Machine-learning estimates, not calculations

Fm-3m Li2Se(111) on R-3m RbSmS2(0001) | surrogate r2SCAN+rVV10 | ideal work of separation: 0.27 J/m2
tetragonal Nb5Si3(110) on cubic RbI(100) | surrogate r2SCAN+rVV10 (remark: this method failed a lab check: work of separation) | ideal work of separation: 0.7 J/m2
B2 YAg(110) on AlB2-type YSi2(11-20) | surrogate r2SCAN+rVV10 | ideal work of separation: 2.01 J/m2
Sn-terminated SrSnO3(010) covered by NiAl(110) | surrogate r2SCAN+rVV10 (remark: this method failed a lab check: a work of adhesion's change between two substrates) | ideal work of separation: 2.03 J/m2
tetragonal SrGa4(101) on bcc Mo(100) | surrogate r2SCAN+rVV10 | ideal work of separation: 3.59 J/m2
orthorhombic TlI(001) on trigonal SnS2(0001) | surrogate r2SCAN+rVV10 | ideal work of separation: 0.25 J/m2
orthorhombic Co2Si(100) on cubic MgAu(110) | surrogate r2SCAN+rVV10 | ideal work of separation: 2.79 J/m2
hexagonal WN(10-10) on tetragonal YB4(110) | surrogate r2SCAN+rVV10 | ideal work of separation: 2.61 J/m2
bcc Ta(110) on cubic LaPt2(110) | surrogate r2SCAN+rVV10 | ideal work of separation: 3.89 J/m2
Pmc21 ScAlN2(110) [wurtzite (10-10)] on R-3m ScAlCO(01-12) | surrogate r2SCAN+rVV10 | ideal work of separation: 1.71 J/m2
Pmmn Cu3Ge(100) on P-3m1 SiTe2(0001) | surrogate r2SCAN+rVV10 | ideal work of separation: 0.86 J/m2
R-3m KErS2(10-14) on Pnnm FeSe2(101) | surrogate r2SCAN+rVV10 | ideal work of separation: 0.67 J/m2
hexagonal VB2(10-12) on tetragonal TaMoN(001) | surrogate r2SCAN+rVV10 | ideal work of separation: 3.29 J/m2
cubic ErNiSb(110) on orthorhombic Zn2SnO4(100) [spinel (110)] | surrogate r2SCAN+rVV10 | ideal work of separation: 2.43 J/m2
P6/mmm ZrB2(0001) on Fddd TiSi2(001) | surrogate r2SCAN+rVV10 | ideal work of separation: 4.29 J/m2
rock-salt ErAs(100) on orthorhombic Sr2Sn(001) | surrogate r2SCAN+rVV10 (remark: this method failed a lab check: work of separation) | ideal work of separation: 0.85 J/m2